crystalline TiTaN2 on amorphous ZrO2 was studied in ML-r²SCAN (remark: a learned potential made the glass), where its unrelaxed W_sep equals 2.3 J m⁻². Within ML-r²SCAN, La₃In₄Si₆Sn₂ in P4̄2m is found to have a ΔEf of -0.3 eV per atom. amorphous Si–Hf–Ca–P–O (22.1 at.% Si, 4.1 at.% Hf, 4.1 at.% Ca, 3.7 at.% P and 65.9 at.% O) was studied in ML-r2SCAN+rVV10 (remark: a learned potential made the glass), where its mass density equals 3.1 g cm⁻³. Within ML-r2SCAN+rVV10, Bi₇Sn₂Zn₃Ba₁₆Sb₃ in R3m is found to have a me* of 0.8 mₑ.